Crystal & Space group & Method & Result \\
\hline
monoclinic Pr$_{11}$Gd$_{5}$O$_{24}$ & C2, monoclinic & ML-DFT-r2SCAN & electronic part of the relative permittivity (ε$_{el}$) 3.98 \\
orthorhombic Ba$_{4}$NdNbO$_{8}$ & Cmmm, orthorhombic & ML-DFT-r2SCAN & electronic part of the relative permittivity (ε$_{el}$) 4.19 \\
orthorhombic Rb$_{24}$NaLi$_{7}$F$_{32}$ & Fdd2, orthorhombic & ML-DFT-r2SCAN & electronic part of the relative permittivity (ε$_{el}$) 1.98 \\
rhombohedral Cu$_{7}$CaPb$_{6}$Ti$_{2}$O$_{24}$ & R32, rhombohedral & ML-DFT-r2SCAN & clamped-ion permittivity ε$_{∞}$ computed with the r2SCAN functional 6.84 \\
SrSc12S19 & P63/mmc & ML-r2SCAN and r2SCAN+rVV10 & electronic part of the relative permittivity (ε$_{el}$) 6.59 \\
tetragonal La$_{2}$Bi$_{3}$Sb$_{3}$Se$_{6}$S$_{6}$ & P4$_{2}$/nmc, tetragonal & ML-r2SCAN and r2SCAN+rVV10 & electronic part of the relative permittivity (ε$_{el}$) 14.0 \\
Ac2ScGaO6 & R-3 & ML-DFT-r2SCAN & electronic part of the relative permittivity (ε$_{el}$) 4.52 \\
monoclinic ordered Ba$_{0.5}$Sr$_{0.5}$Si$_{0.5}$Sn$_{0.5}$O$_{3}$ & C2/c, monoclinic & ML-DFT-r2SCAN & electronic part of the relative permittivity (ε$_{el}$) 3.38 \\
rhombohedral MgMnV$_{2}$O$_{7}$ & R$\bar{3}$m, rhombohedral & ML-r2SCAN+U and HSE06 & electronic part of the relative permittivity (ε$_{el}$) 4.18 \\
AlVO4 & P-1 & ML-DFT-HSE06 & electronic part of the relative permittivity (ε$_{el}$) 3.41 \\
monoclinic Ca$_{2}$NbN$_{3}$ & C2/c, monoclinic & ML-DFT-r2SCAN & clamped-ion permittivity ε$_{∞}$ computed with the r2SCAN functional 6.35 \\
TiAs4H4RuS9 & R3c & ML-DFT-HSE06 & electronic part of the relative permittivity (ε$_{el}$) 7.21 \\
Sr2BeWO6 & Pmmn & ML-DFT-HSE06 & electronic part of the relative permittivity (ε$_{el}$) 4.00 \\
monoclinic C$_{8}$H$_{16}$N$_{2}$O$_{4}$ & P2$_{1}$/c, monoclinic & ML-DFT-r2SCAN & clamped-ion permittivity ε$_{∞}$ computed with the r2SCAN functional 2.49 \\
tetragonal Sr$_{3}$Ta$_{2}$C$_{2}$N$_{8}$ & I$\bar{4}$2d, tetragonal & ML-DFT-r2SCAN & electronic part of the relative permittivity (ε$_{el}$) 4.55 \\
tetragonal HgCa$_{5}$Si$_{6}$As$_{12}$ & I$\bar{4}$, tetragonal & ML-r2SCANh & electronic part of the relative permittivity (ε$_{el}$) 9.7 \\
tetragonal DyMgAsO & P4/nmm, tetragonal & ML-DFT-HSE06 & electronic part of the relative permittivity (ε$_{el}$) 7.25 \\
Gd8Nb7VO32 & C2 & ML-DFT-HSE06 & electronic part of the relative permittivity (ε$_{el}$) 4.33 \\
RbSr5P3O12F3 & P63/m & ML-DFT-r2SCAN & electronic part of the relative permittivity (ε$_{el}$) 2.76 \\
Zn2InAsSe2 & P3m1 & ML-DFT-r2SCAN & clamped-ion permittivity ε$_{∞}$ computed with the r2SCAN functional 7.99 \\
hexagonal NaCr$_{3}$Te$_{3}$ & P6$_{3}$/m, hexagonal & ML-DFT-HSE06 & electronic part of the relative permittivity (ε$_{el}$) 9.5 \\
monoclinic FeCr$_{2}$Ta$_{3}$O$_{12}$ & C2/m, monoclinic & ML-HSE06, on the structure from r2SCAN+U & electronic part of the relative permittivity (ε$_{el}$) 5.03 \\
monoclinic CsCeSiS$_{4}$ & P2$_{1}$, monoclinic & ML-DFT-HSE06 & electronic part of the relative permittivity (ε$_{el}$) 4.00 \\
triclinic HgNb$_{2}$Se$_{6}$ & P$\bar{1}$, triclinic & ML-DFT-HSE06 & electronic part of the relative permittivity (ε$_{el}$) 11.0 \\